Estimated by a model fitted to DFT

## W5Si3-type pentavanadium trisilicide (100) grown on cubic boron phosphide (110)
estimated r2SCAN+rVV10 results
remark: this method failed a lab check: work of separation
work per unit area to separate the interface into two free surfaces: 3.21 J m⁻²

## orthorhombic Y3Ge5(001) grown on cubic barium oxide (100)
estimated r2SCAN+rVV10 results
remark: this method failed a lab check: work of separation
work per unit area to separate the interface into two free surfaces: 0.8 J m⁻²

## P63/mmc Hf(0001) on P-3m1 MgAl2C2(0001)
estimated r2SCAN+rVV10 results
remark: this method failed a lab check: work of separation
work per unit area to separate the interface into two free surfaces: 2.34 J m⁻²

## Fm-3m CoSi2(110) on I-42m Ag2BaGeS4(110)
estimated r2SCAN+rVV10 results
remark: this method failed a lab check: work of separation
work per unit area to separate the interface into two free surfaces: 1.38 J m⁻²

## O-terminated PtCoO2(0001)/strontium(001) interface
estimated r2SCAN+rVV10 results
remark: this method has passed no lab check, and failed one on pairs that react
reversible work per unit area to separate the interface into two free surfaces: 4.38 J m⁻²

## face-centered cubic aluminum(100) grown on cubic cesium chloride (100)
estimated r2SCAN+rVV10 results
remark: this method failed a lab check: work of separation
work per unit area to separate the interface into two free surfaces: 0.4 J m⁻²

## CrB-type tantalum monoboride (010) grown on cubic strontium fluoride (110)
estimated r2SCAN+rVV10 results
remark: this method failed a lab check: work of separation
work per unit area to separate the interface into two free surfaces: 0.79 J m⁻²

## Im-3m W(110) on Fm-3m LaP(100)
estimated r2SCAN+rVV10 results
remark: this method failed a lab check: work of separation
work per unit area to separate the interface into two free surfaces: 2.62 J m⁻²

## orthorhombic scandium monogermanide (010) grown on α-CaF2(110)
estimated r2SCAN+rVV10 results
remark: this method failed a lab check: work of separation
work per unit area to separate the interface into two free surfaces: 1.01 J m⁻²

## hexagonal Sc5Si3(0001) grown on tetragonal FeNi(001)
estimated r2SCAN+rVV10 results
work per unit area to separate the interface into two free surfaces: 3.64 J m⁻²

## Cmcm SrSn(010) on P63/mmc RhTe(10-10)
estimated r2SCAN+rVV10 results
work per unit area to separate the interface into two free surfaces: 1 J m⁻²

## monoclinic Gd3BiO3(100) grown on trigonal MgAl2C2(0001)
estimated r2SCAN+rVV10 results
work per unit area to separate the interface into two free surfaces: 1 J m⁻²